Properties predicted by machine learning for known or invented materials.

With ML-r2SCAN+rVV10 with HSE06 band edges, we obtain for a substitutional Nb impurity at the Se site in YScSe3 (space group #12) (in the growth that favours it most) (remark: further charges may be stable) a defect formation energy with EF halfway between the VBM and CBM of 2.78 eV.
Calculations on a Sn monovacancy in K2HgSnTe4 (space group #121) (in the growth that favours it most) with ML-r2SCAN with HSE06 band edges (remark: further charges may be stable) yield a defect formation energy with EF halfway between the VBM and CBM of 1.52 eV.
Calculations on O on S's site in LuYO2S (space group P3m1) (in the growth that favours it most) with ML-r2SCAN with HSE06 band edges (remark: further charges may be stable) yield a defect formation energy with EF halfway between the VBM and CBM of 1.16 eV.
With ML-r2SCAN with HSE06 band edges, we obtain for Mo vacancy in Cd2MoO4(SeO3) (space group P21) (in the growth that favours it most) (remark: further charges may be stable) a defect formation energy with EF halfway between the VBM and CBM of 5.75 eV.
With ML-r2SCAN with HSE06 band edges, we obtain for a substitutional F impurity at the O site in CaZrGeO5 (space group #2) (in the growth that favours it most) (remark: further charges may be stable) a defect formation energy with EF halfway between the VBM and CBM of 0.26 eV.
Calculations on a substitutional H impurity at the S site in CsSmSiS4 (space group #19) (in the growth that favours it most) with ML-r2SCAN+rVV10 with HSE06 band edges (remark: further charges may be stable) yield a defect formation energy with EF halfway between the VBM and CBM of 1.52 eV.
Calculations on a substitutional Ga impurity at the Si site in Ag2HgSiS4 (space group #121) (in the growth that favours it most) with ML-r2SCAN with HSE06 band edges (remark: further charges may be stable) yield a defect formation energy with EF halfway between the VBM and CBM of 0.32 eV.
Calculations on a substitutional Se impurity at the P site in SrGe2P2 (space group #105) (in the growth that favours it most) with ML-r2SCAN with HSE06 band edges (remark: further charges may be stable) yield a defect formation energy with EF halfway between the VBM and CBM of 1.58 eV.
With ML-r2SCAN+rVV10 with HSE06 band edges, we obtain for a S monovacancy in Cd2In7BiS14 (space group #8) (in the growth that favours it most) (remark: further charges may be stable) a defect formation energy with EF halfway between the VBM and CBM of 0.04 eV.
Calculations on a substitutional Cl impurity at the S site in NdCuS2 (space group #14) (in the growth that favours it most) with ML-r2SCAN with HSE06 band edges (remark: further charges may be stable) yield a defect formation energy with EF halfway between the VBM and CBM of 0.79 eV.
With ML-r2SCAN+rVV10 with HSE06 band edges, we obtain for an Y monovacancy in NaYBe3SnHg3Te10 (space group #2) (in the growth that favours it most) (remark: further charges may be stable) a defect formation energy with EF halfway between the VBM and CBM of 1.29 eV.
With ML-r2SCAN with HSE06 band edges, we obtain for a substitutional O impurity at the S site in CaHo2S4 (space group #62) (in the growth that favours it most) (remark: further charges may be stable) a defect formation energy with EF halfway between the VBM and CBM of 0.97 eV.